At the ML-r2SCAN, with HSE06's ε∞ level, Ba2La2TmBiO8 in #7 shows a low-frequency dielectric constant of 27. At the ML-r2SCAN and r2SCAN+rVV10 level, AgNaTeSe in Cc shows a low-frequency dielectric constant of 14. At the ML-r2SCAN and r2SCAN+rVV10 level, Ca16TeSe12O3 in #12 shows a low-frequency dielectric constant of 13. At the ML-r2SCAN+D4 level, PtSn11O24 in Pmmm shows a low-frequency dielectric constant of 11. At the ML-r2SCANh level, ZnSeAsBi in #24 shows a low-frequency dielectric constant of 20. At the ML-DFT-r2SCAN level, Y4Ga6O15 in #8 shows a low-frequency dielectric constant of 15. At the ML-PBE0 level, AcTiNbO6 in #14 shows a low-frequency dielectric constant of 25. At the ML-DFT-r2SCAN level, YGeTe3 in #14 shows a low-frequency dielectric constant of 19.